formula, theory, remark, result
S73Sb14As13 glass, ML-hybrid DFT (HSE06), a learned potential made the glass, estimated band gap (tail states excluded) 2.28 eV
Mg0.48Si0.42Ta0.1O1.57 glass, ML-DFT (r2SCAN), a learned potential made the glass, estimated band gap Eg including band-tail states 4.20 eV
Si0.46Mg0.39Al0.15O1.535 glass, ML-hybrid DFT (HSE06), a learned potential made the glass, estimated band gap Eg including band-tail states 5.39 eV
As0.41S0.59 glass, ML-hybrid DFT (HSE06), a learned potential made the glass, estimated band gap (tail states excluded) 2.68 eV
La0.69Al0.18Si0.13O1.565 glass, ML-DFT (r2SCAN), a learned potential made the glass, estimated band gap Eg including band-tail states 4.11 eV
amorphous Ga25Si12As14Se49, ML-r²SCAN+D3, a learned potential made the glass, estimated band gap (tail states excluded) 1.92 eV
Ge0.28Si0.07Te0.65 glass, ML-hybrid DFT (HSE06), a learned potential made the glass, estimated band gap (tail states excluded) 1.30 eV
amorphous As82Al18 oxide, ML-hybrid DFT (HSE06), a learned potential made the glass, estimated band gap Eg including band-tail states 4.55 eV